# Estimates from a network trained on simulations for materials that may not exist (not calculations)

Ti2CoNi (P4/mmm)
functional: ML-r2SCAN, from the Fermi surface
mean free-carrier plasma frequency ω_pl: 4.43 eV

BaCoSn₂Pt₈F₄ (C2/m, monoclinic)
functional: ML-r²SCAN
unscreened plasma frequency: 2.54 eV